Surrogate-model predictions

ML-HSE06 gives Li incorporated on the Hf sublattice paired with Al incorporated on the Hf sublattice in baddeleyite-type hafnium oxide (remark: shallow levels aren't counted) a trap level E<sub>t</sub> − E<sub>v</sub> (-/2-) of 1.32 eV.
estimated HSE06 gives an Al vacancy paired with Ba incorporated on the Al sublattice in wurtzite aluminum nitride (remark: shallow levels aren't counted) a trap level E<sub>t</sub> − E<sub>v</sub> (2+/+) of 0.87 eV.
ML-HSE06 predicts that the F interstitial paired with C incorporated on the Ga sublattice in zinc-blende gallium arsenide in F-43m, no. 216 (remark: shallow levels aren't counted) has a trap level E<sub>t</sub> − E<sub>v</sub> (2+/0) of 0.04 eV.
estimated HSE06 predicts that the Ni interstitial paired with S incorporated on the Si sublattice in 3C-silicon carbide in F-43m, no. 216 (remark: shallow levels aren't counted) has a trap level E<sub>t</sub> − E<sub>v</sub> (2+/+) of 1.49 eV.
ML-predicted HSE06 gives N incorporated on the O sublattice paired with Ge incorporated on the Zr sublattice in ordered Hf<sub>0.5</sub>Zr<sub>0.5</sub>O<sub>2</sub> in Pc, no. 7 (an ordered alloy) (remark: shallow levels aren't counted) a trap level E<sub>t</sub> − E<sub>v</sub> (+/-) of 2.13 eV.
ML-HSE06 gives Re on Zn's site next to Zn on Ga's site in InGaZnO4 in P2/m (an ordered alloy) (remark: shallow levels aren't counted) a trap level E<sub>t</sub> − E<sub>v</sub> (3+/2+) of 1.29 eV.
ML-estimated HSE06 predicts that an O-on-Ga antisite defect paired with Be incorporated on the Ga sublattice in monoclinic gallium oxide (remark: shallow levels aren't counted) has a trap level E<sub>t</sub> − E<sub>v</sub> (-/2-) of 3.29 eV.
ML-HSE06 predicts that the Na interstitial paired with Nb incorporated on the Ga sublattice in cubic gallium phosphide (remark: shallow levels aren't counted) has a trap level E<sub>t</sub> − E<sub>v</sub> (3+/2+) of 0.19 eV.
surrogate HSE06 predicts that the N interstitial paired with Ta incorporated on the Zr sublattice in monoclinic zirconia in P2<sub>1</sub>/c, no. 14 (remark: shallow levels aren't counted) has a trap level E<sub>t</sub> − E<sub>v</sub> (-/2-) of 4.89 eV.
ML-HSE06 gives Re incorporated on the Mg sublattice paired with F incorporated on the O sublattice in rock-salt magnesium oxide (remark: shallow levels aren't counted) a trap level E<sub>t</sub> − E<sub>v</sub> (4+/3+) of 1.57 eV.
ML-estimated HSE06 gives the Co interstitial paired with an O vacancy in rutile tin dioxide (remark: shallow levels aren't counted) a trap level E<sub>t</sub> − E<sub>v</sub> (2+/+) of 2.24 eV.
ML-estimated HSE06 gives a N vacancy paired with P incorporated on the N sublattice in β-silicon nitride in P6<sub>3</sub>/m, no. 176 (remark: shallow levels aren't counted) a trap level E<sub>t</sub> − E<sub>v</sub> (-/2-) of 4.91 eV.
ML-HSE06 gives interstitial Si next to interstitial vanadium (V, which isn't a vacancy) in diamond cubic Si in Fd-3m (remark: shallow levels aren't counted) a trap level E<sub>t</sub> − E<sub>v</sub> (0/-) of 1.1 eV.
surrogate HSE06 gives the C interstitial paired with Te incorporated on the O sublattice in cubic yttrium oxide (remark: shallow levels aren't counted) a trap level E<sub>t</sub> − E<sub>v</sub> (0/-) of 3.82 eV.
surrogate HSE06 predicts that S incorporated on the O sublattice paired with P incorporated on the Si sublattice in sinoite (disilicon dinitride oxide) (remark: shallow levels aren't counted) has a trap level E<sub>t</sub> − E<sub>v</sub> (-/3-) of 5.99 eV.
ML-estimated HSE06 predicts that Nb incorporated on the B sublattice paired with I incorporated on the N sublattice in hexagonal boron nitride (remark: shallow levels aren't counted) has a trap level E<sub>t</sub> − E<sub>v</sub> (0/-) of 4.52 eV.